Estimates for ideal, clean interfaces

ErMg(110) [Pm-3m] grown on DyCl3(021) [Cmcm]
functional: surrogate r2SCAN+rVV10
remark: this method failed a lab check: work of separation
work of interfacial separation: 1.46 J m-2

Au(111) on a Ti-terminated Ti2AlN(0001) substrate
functional: surrogate r2SCAN+rVV10
remark: this method has passed no lab check, and failed one on pairs that react
work of separation (WoS): 4.59 J m-2

ScNi2(100) [Fd-3m] grown on Mo5Ge3(100) [I4/mcm]
functional: surrogate r2SCAN+rVV10
work of interfacial separation: 3.12 J m-2

Pmmn Cu3Sn(021) on P6/mmm NbB2(10-11)
functional: surrogate r2SCAN+rVV10
work of interfacial separation: 2.29 J m-2